Q: What does ML-r²SCAN give for BeCaGe<sub>2</sub>As<sub>4</sub> [#82]?
A: The electronic permittivity by r2SCAN is 12.

Q: What does ML-r²SCAN+rVV10 with HSE06 band edges give for Pb(111) on top of CaSnO<sub>3</sub>(001) (orthorhombic perovskite type)?
A: The electron barrier is 0.7 eV.

Task: estimate the ML-r²SCAN+rVV10 result for CsBr3 [Pnma].
Answer: mean electron effective mass 9 m_e

Task: estimate the ML-r²SCAN result for ordered PdGe<sub>0.0625</sub>Sn<sub>0.9375</sub> [#64].
Answer: shear modulus 39 GPa

Task: estimate the ML-r²SCAN with HSE06 band edges result for a W substitutional on Ta (W<sub>Ta</sub>) in Ta<sub>2</sub>O<sub>5</sub> (ditantalum pentoxide) [#15] (remark: further charges may be stable).
Answer: transition level above valence band (0/-1) 4.0 eV

Task: estimate the ML-r²SCANh result for Cu<sub>2</sub>MgCoS<sub>4</sub> [#31] (remark: without LO-TO splitting).
Answer: highest zone-center phonon frequency 376 cm-1

Task: estimate the ML-r²SCAN+rVV10 result for 1L-HfSe<sub>2</sub> supported on Co(0001).
Answer: unrelaxed work of separation 1.0 J/m²

Task: estimate the ML-r²SCAN result for Zn<sub>15</sub>Fe<sub>2</sub>Cu<sub>20</sub>Ni<sub>3</sub> [#62].
Answer: plasma frequency 4.6 eV